Properties predicted by machine learning for real and hypothetical materials (not calculations):

formula & symmetry & method & κ$_{min}$ [W m-1 K-1] \\
\hline
rhombohedral FeV$_{2}$MnO$_{6}$ & R3 & ML-r2SCAN+U & 1.77 \\